Q: What does ML-HSE06 give for Pa<sub>3</sub>TaS<sub>4</sub>N<sub>4</sub> [#156]?
A: The estimated band gap is 1.5 eV.

Q: What does ML-GW (G₀W₀@r2SCAN) give for Cs(NH3)NH2 [Pnma]?
A: The estimated band gap is 5.3 eV.

Task: estimate the ML-HSE06 result for Ru2Hf3 [Pbcn].
Answer: estimated band gap 0.0 eV

Task: estimate the ML-HSE06 result for Ba6Mo5O21 [Cmce].
Answer: estimated band gap 4.7 eV

Q: What does ML-HSE06 give for CuZnH(BO<sub>3</sub>) [#174]?
A: The estimated band gap is 3.3 eV.

Task: estimate the ML-HSE06 result for La<sub>4</sub>BiO<sub>4</sub>I [#12].
Answer: estimated band gap 1.2 eV

Q: What does ML-DD-RSH-CAM give for BeSc<sub>4</sub>S<sub>7</sub> [#5]?
A: The estimated band gap is 2.1 eV.

Q: What does ML-HSE06 give for CaPdZn [#194]?
A: The estimated band gap is 0.0 eV.